Predictions of a model fitted to DFT for possibly hypothetical materials.

1. SrBaGdBiO6 in P-1, No. 2: ML-r²SCAN CBM effective mass 0.63 m₀
2. Ni2CoSi in R3m, No. 160: ML-r²SCAN shear modulus 84 GPa
3. a-Zr0.44Ti0.36La0.2Ox: ML-r²SCAN with HSE06's shift (remark: a learned potential made the glass; this method failed a lab check) predicted Tauc gap energy E_T 4.44 eV
4. BaPb2MnS4 in Cmcm, No. 63: ML-HSE electronic contribution to the dielectric constant 7.33
5. CdMnInCl5 in C2/c, No. 15: ML-HSE predicted band-gap energy 4.01 eV
6. Hf4Ru2In5 in P2/m: ML-r²SCAN formation energy -0.43 eV per atom
7. Bi2ZnGeS6 in R3, No. 146: ML-r²SCAN predicted band-gap energy 1.32 eV
8. hexagonal LaGa2(10-11) on top of rhombohedral TlBiS2(10-14): ML-r²SCAN+rVV10 (remark: this method failed a lab check) work of separation 1.26 J/m2